Estimates from a network trained on simulations for known or invented materials (not calculations):

Pd2 Sb4 Sc3 (C2/m, #12) by ML-r2SCAN => tensile modulus 75 GPa
Ga2 Ge1 P4 Zn1 (I-4, #82) by ML-r2SCAN => tensile modulus 141 GPa
Bi5 Br4 Dy3 I4 O8 (C2/m, #12) by ML-r2SCAN+rVV10 => tensile modulus 57 GPa
As5 Si7 (P2/m, #10) by ML-r2SCAN => tensile modulus 45 GPa
Ba21 O26 Y6 (P1, #1) by ML-r2SCAN => tensile modulus 92 GPa
MoNiRhIr (I-4m2) by ML-r2SCAN => tensile modulus 367 GPa
Bi2 Co2 Ta3 (I4/mmm, #139) by ML-r2SCAN => tensile modulus 60 GPa
Cr1 Mn5 Ta6 (P6_3/mmc, #194) by ML-r2SCAN => tensile modulus 299 GPa
CsPt4Al3 (P4/nmm) by ML-r2SCAN+rVV10 => tensile modulus 67 GPa
LaHO (F-43m) by ML-r2SCAN => tensile modulus 140 GPa
Ag2 La1 Pd1 (P4/mmm, #123) by ML-r2SCAN => tensile modulus 56 GPa
Au1 C3 Ta4 (P6_3/mmc, #194) by ML-r2SCAN => tensile modulus 327 GPa
Mo12Fe3Al (Pmmm) by ML-r2SCAN => tensile modulus 296 GPa
La3 Sb2 Sr1 (R-3, #148) by ML-r2SCAN => tensile modulus 55 GPa
Mn1 O2 Sr1 (C2/m, #12) by ML-r2SCAN+U+rVV10 => tensile modulus 118 GPa
Ac2 Se3 (Pnma, #62) by ML-r2SCAN+rVV10 => tensile modulus 77 GPa
FeCo3P2 (Cmm2) by ML-PBEsol => tensile modulus 281 GPa
LaV3O8 (P63mc) by ML-r2SCAN => tensile modulus 108 GPa
Mn8 Zn1 Zr3 (P3m1, #156) by ML-r2SCAN => tensile modulus 143 GPa
BiScPrTe3 (P-3m1) by ML-r2SCAN+D4 => tensile modulus 39 GPa
C1 Ta6 Te2 (P-31m, #162) by ML-PBEsol => tensile modulus 164 GPa
C6H4RhBi5 (P-1) by ML-r2SCAN+rVV10 => tensile modulus 35 GPa
Co1 Pt2 Sc1 (P4/mmm, #123) by ML-r2SCAN => tensile modulus 233 GPa
ZrTiNiPtC3 (Fmm2) by ML-r2SCAN+rVV10 => tensile modulus 272 GPa